Mg (0001)/fluorite-type PbF2 (111) by ML-r2SCAN+rVV10 with HSE06 band edges → n-type Schottky barrier 1.5 eV
Ta (110)/B-type pentoxide-type Nb2O5 (110) by ML-r2SCAN+rVV10 with HSE06 band edges → n-type Schottky barrier 0.2 eV
Pd (111)/spinel-type ZnGa2O4 (001) by ML-r2SCAN+rVV10 with HSE06 band edges → n-type Schottky barrier 1.7 eV
Au (111)/orthorhombic perovskite-type LaInO3 (001) by ML-r2SCAN+rVV10 with HSE06 band edges → n-type Schottky barrier 2.2 eV
Os (0001)/TiO2 (101) (rutile type) by ML-r2SCAN+rVV10 with HSE06 band edges → n-type Schottky barrier 0.8 eV
Cu3Au(111) on In2O3(11−20) (corundum structure) by ML-r2SCAN+rVV10 with HSE06 band edges → n-type Schottky barrier -0.3 eV
Sn (100)/ZrO2 (001) (tetragonal zirconia type) by ML-r2SCAN+rVV10 with HSE06 band edges → n-type Schottky barrier 1.1 eV
Ir (111)/SrO-terminated cubic perovskite-type SrTiO3 (001) by ML-r2SCAN+rVV10 with HSE06 band edges → n-type Schottky barrier 1.8 eV
Ni(001) on Na2O(111) (antifluorite structure) by ML-r2SCAN+rVV10 with HSE06 band edges → n-type Schottky barrier 2.5 eV
Ni (111)/fluorite-type CaF2 (111) by ML-r2SCAN+rVV10 with HSE06 band edges → n-type Schottky barrier 3.8 eV
Ni (111)/orthorhombic perovskite-type YAlO3 (001) by ML-r2SCAN+rVV10 with HSE06 band edges → n-type Schottky barrier 3.5 eV
W(110) on Ga2O3(010) (β-gallia structure) by ML-r2SCAN+rVV10 with HSE06 band edges → n-type Schottky barrier 0.6 eV